Estimates, from a fitted model

# ML-estimated room-temperature resistivity [microhm-centimetres]; ML-estimated atomic volume [Å³]; ML-estimated thermal conductivity [W/(m K)]; ML-estimated Debye characteristic temperature [K]; ML-estimated bulk modulus [GPa]
MgPrPt3 = 36.9, 18.40, 21.4, 241, 130
LaVPO = 659, 16.76, 4.32, 342, 110
cubic As8Cu8.75Ge37.25 (Pm-3n) = 48.1, 19.63, 15.6, 314, 74
Ir2PrSi2 = 46.8, 16.84, 21.8, 338, 160
Al3PrPt = 37.1, 19.22, 23.0, 337, 100
ErIr3Sn12 = 93, 22.7, 9.1, 247, 100
As2Hg2Ta = 150, 21.8, 4.46, 184, 80
K0.8075Cs0.1425Ni1.86Se2 = 243, 21.4, 2.62, 193, 36
CPbY3 = 54, 23.2, 16.0, 333, 90
Ag2CoPtZn4 = 17.2, 14.46, 44.4, 258, 130
CaAgTe0.1Bi0.9 = 55, 26.3, 0.98, 182, 51
MnIr2O6 = 31.4, 10.20, 36.3, 478, 280
BaFeNiP2 = 65, 18.61, 13.6, 352, 76
Co0.42Pt1.58 = 17.0, 14.27, 45.2, 270, 250
Al3AuSr = 24.6, 21.1, 32.9, 316, 71
C4LuNbTaY = 69, 13.04, 16.4, 524, 210
La0.8Gd0.2Sb = 90, 33.0, 1.92, 223, 61
rhombohedral Ge2Se2Ti3 (R-3m) = 181, 17.53, 3.21, 367, 90
Lu3Se4 = 77, 24.9, 11.0, 222, 67
NaTaAs = 253, 20.1, 5.1, 232, 61
B2Ir2NY = 83, 12.36, 15.6, 342, 260
Al18Sn3Ta2 = 49.4, 18.16, 17.2, 356, 90
Hf5Si3 = 65, 18.22, 18.0, 354, 150
IrSi2 = 24.3, 15.04, 44.0, 307, 200